Learned estimates of DFT results for possibly hypothetical materials (not simulated directly):

Calculations on a (10-14) slab of NiRh2Zr (R-3m) with ML-r²SCAN yield a vacuum work function of 4.21 eV.